| Formula | Method | Remark | Hole barrier [eV] |
|---|---|---|---|
| cubic TiN (100)/cubic perovskite SrMnO3 (111) Schottky contact | ML-r²SCAN+rVV10 with HSE06 band edges | this method failed a lab check | 1.69 |
| A15 Nb3Te (100)/tetragonal BaCu2O2 (001) Schottky contact | ML-r²SCAN+rVV10 with HSE06 band edges | this method failed a lab check | 2.12 |
| hexagonal AlB2 (0001)/rhombohedral GeTe (11-20) Schottky contact | ML-r²SCAN+rVV10 with HSE06 band edges | this method failed a lab check | 0.08 |
| body-centered cubic Ta (111)/cubic CaS (100) Schottky contact | ML-r²SCAN+rVV10 with HSE06 band edges | this method failed a lab check | 3.07 |
| hexagonal TaS2 (0001)/rhombohedral AlF3 (0001) Schottky contact | ML-r²SCAN+rVV10 with HSE06 band edges | this method failed a lab check | 7.10 |
| tetragonal Nb5Te4 (100)/monoclinic TaON (100) Schottky contact, lattice match 2 | ML-r²SCAN+rVV10 with HSE06 band edges | this method failed a lab check | 2.84 |
| face-centered cubic Al (111)/tetragonal PrOCl (001) Schottky contact | ML-r²SCAN+rVV10 with HSE06 band edges | this method failed a lab check; 4f levels left out | 3.97 |
| Fm-3m Co(100) on C2/c YNbO4(010) | ML-r²SCAN+rVV10 with HSE06 band edges | this method failed a lab check | 4.40 |